Estimates, from a fitted model

# ML-estimated thermal conductivity κ [W/(cm K)]; ML-estimated coefficient of linear thermal expansion [10⁻⁶/K]; ML-estimated incompressibility [GPa]; ML-estimated characteristic Debye temperature [K]; ML-estimated average volume per atom [Å³]
O7Sc1.16Si2Yb0.84 0.051 4.0 159 570 12.0
Sm0.8Gd0.2CoO3 [Pnma] 0.0355 9.4 192 490 10.8
Ta2Mg4YbLiO11 0.0341 8.9 148 520 10.8
TaSn0.0384Au1.8816 0.142 10.8 196 210 16.9
RuVO 0.086 8.9 229 480 11.2
GaBa3Sb3 0.0086 15.8 30.6 180 38
Y3NSe2O 0.0295 9.0 85 310 20
Si2Rh 0.421 8.7 183 390 14.7